Values estimated by a neural network for materials that may not exist (not first-principles results)

crystal; functional; remark; electron barrier from the first layer into the second [eV]
In0.375Ga0.625As/In0.1875Al0.8125As on GaAs(001); ML-HSE06 + spin-orbit coupling; this method failed a lab check; 0.50